Estimated by a model fitted to DFT

We ran surrogate r2SCAN+rVV10 on 1T'-MoTe$_{2}$(001) on IrSi(010) and found that its work of separation is 1.29 J/m².

When CrB$_{4}$(101) on RaF$_{2}$(111) is calculated with surrogate r2SCAN+rVV10 (remark: this method failed a lab check: work of separation), the work of separation is 1.35 J/m².

We ran surrogate r2SCAN+rVV10 on Cd(0001) bonded to olivine-type BeAl$_{2}$O$_{4}$(101) (remark: this method failed a lab check: a work of adhesion's change between two substrates) and found that its work of separation is 0.66 J/m².

We ran surrogate r2SCAN+rVV10 on AlB$_{2}$(0001) on RhTe(10-10) and found that its work of separation is 2.24 J/m².

We ran surrogate r2SCAN+rVV10 on Pt$_{3}$Si(10-1) on Hf$_{3}$AlN(010) and found that its work of separation is 5.62 J/m².

We ran surrogate r2SCAN+rVV10 on Pd(110) on RhTe(10-10) and found that its work of separation is 2.54 J/m².

When LaRh(001) on NiAl(110) is calculated with surrogate r2SCAN+rVV10, the work of separation is 2.47 J/m².

When Pnma PdGe(101) on I41md TaAs(001) is calculated with surrogate r2SCAN+rVV10, the work of separation is 3.68 J/m².